{"compound": "LaCu4P2", "space_group": "#166", "system": "neutral V_{P} center, P-rich conditions", "method": "ML-r2SCAN+rVV10", "defect formation energy [eV]": 2.84}
{"compound": "KCr(TeO4)2", "space_group": "#147", "system": "neutral V_{O} center, O-rich conditions", "method": "ML-r2SCAN+U", "defect formation energy [eV]": 1.56}
{"compound": "NaBaAlTeO6", "space_group": "F-43m", "system": "neutral O vacancy, O-rich", "method": "ML-r2SCAN", "defect formation energy [eV]": 2.84}
{"compound": "MgZnS2", "space_group": "#115", "system": "neutral V_{S} center, S-rich conditions", "method": "ML-r2SCANh", "defect formation energy [eV]": 4.39}
{"compound": "Zn4TeSe3", "space_group": "Pmm2", "system": "neutral Se vacancy, Se-rich", "method": "ML-r2SCAN+rVV10", "defect formation energy [eV]": 3.74}
{"compound": "IrWO4", "space_group": "#9", "system": "neutral V_{O} center, O-rich conditions", "method": "ML-r2SCAN", "defect formation energy [eV]": 4.30}
{"compound": "CeSi3N5", "space_group": "#19", "system": "neutral V_{N} center, N-rich conditions", "method": "ML-r2SCAN", "defect formation energy [eV]": 4.14}
{"compound": "MgSc2Se4", "space_group": "#178", "system": "neutral V_{Mg} center, Mg-rich conditions", "method": "ML-r2SCAN+rVV10", "defect formation energy [eV]": 4.61}
{"compound": "Al6Se7", "space_group": "#11", "system": "neutral V_{Al} center, Al-rich conditions", "method": "ML-r2SCAN+rVV10", "defect formation energy [eV]": -0.46}
{"compound": "V5P2N", "space_group": "#55", "system": "neutral v_{P} center, P-rich conditions", "method": "ML-r2SCAN", "defect formation energy [eV]": 3.01}
{"compound": "V9Sb7O32", "space_group": "#2", "system": "neutral v_{Sb} center, Sb-rich conditions", "method": "ML-r2SCAN", "defect formation energy [eV]": 2.53}
{"compound": "Y3TaO7", "space_group": "Cmcm", "system": "neutral O vacancy, O-rich", "method": "ML-r2SCAN", "defect formation energy [eV]": 6.37}
{"compound": "CdZnSb4", "space_group": "#19", "system": "neutral V_{Sb} center, Sb-rich conditions", "method": "ML-r2SCAN", "defect formation energy [eV]": 1.70}
{"compound": "Nb8Rh23Bi", "space_group": "#123", "system": "neutral V_{Rh} center, Rh-rich conditions", "method": "ML-r2SCAN", "defect formation energy [eV]": 1.92}
{"compound": "Li6ReO6", "space_group": "P-4m2", "system": "neutral Re vacancy, Re-rich", "method": "ML-r2SCAN", "defect formation energy [eV]": 4.11}
{"compound": "CaAl4O7", "space_group": "#2", "system": "neutral V_{Al} center, Al-rich conditions", "method": "ML-r2SCAN", "defect formation energy [eV]": 12.17}
{"compound": "CaPdIn", "space_group": "#189", "system": "neutral V_{Ca} center, Ca-rich conditions", "method": "ML-r2SCAN", "defect formation energy [eV]": 2.67}
{"compound": "Ti9P2N4", "space_group": "#165", "system": "neutral V_{N} center, N-rich conditions", "method": "ML-r2SCAN", "defect formation energy [eV]": 3.92}
{"compound": "Ti5C4N", "space_group": "#166", "system": "neutral V_{N} center, N-rich conditions", "method": "ML-r2SCAN", "defect formation energy [eV]": 2.79}
{"compound": "Ca2YCu2", "space_group": "P4/mbm", "system": "neutral Ca vacancy, Ca-rich", "method": "ML-r2SCAN", "defect formation energy [eV]": 1.66}
{"compound": "Eu2YWO6", "space_group": "#38", "system": "neutral V_{O} center, O-rich conditions", "method": "ML-r2SCAN+U", "defect formation energy [eV]": 5.86}
{"compound": "Rb2CuP", "space_group": "Pnma", "system": "neutral Cu vacancy, Cu-rich", "method": "ML-r2SCAN+rVV10", "defect formation energy [eV]": 0.96}
{"compound": "CaTh4(AsO4)6", "space_group": "#119", "system": "neutral V_{As} center, As-rich conditions", "method": "ML-r2SCAN", "defect formation energy [eV]": 8.77}
{"compound": "stannite Cu2NiGeSe4", "system": "neutral V_{Se} center, Se-rich conditions", "method": "ML-r2SCAN", "defect formation energy [eV]": 2.00}
{"compound": "Pd2PtSe4", "space_group": "Imma", "system": "neutral Pt vacancy, Pt-rich", "method": "ML-r2SCAN+rVV10", "defect formation energy [eV]": 2.34}
{"compound": "Ba3CaPb2O9", "space_group": "#15", "system": "neutral V_{O} center, O-rich conditions", "method": "ML-r2SCAN", "defect formation energy [eV]": 0.28}
{"compound": "Nb2VN3", "space_group": "#194", "system": "neutral v_{N} center, N-rich conditions", "method": "ML-r2SCAN+D4", "defect formation energy [eV]": 2.57}
{"compound": "GeBPPb4O10", "space_group": "#14", "system": "neutral V_{O} center, O-rich conditions", "method": "ML-r2SCAN", "defect formation energy [eV]": 3.42}
{"compound": "Li15As5Se9S6", "space_group": "#12", "system": "neutral V_{Se} center, Se-rich conditions", "method": "ML-r2SCAN", "defect formation energy [eV]": 1.09}
{"compound": "YMnRh", "space_group": "#189", "system": "neutral V_{Y} center, Y-rich conditions", "method": "ML-r2SCAN", "defect formation energy [eV]": 3.27}
{"compound": "K3Ca2NpSe6", "space_group": "#12", "system": "neutral V_{K} center, K-rich conditions", "method": "ML-r2SCAN+rVV10", "defect formation energy [eV]": 3.65}
{"compound": "Ca2ZnAsP", "space_group": "#11", "system": "neutral V_{P} center, P-rich conditions", "method": "ML-r2SCAN+rVV10", "defect formation energy [eV]": 3.32}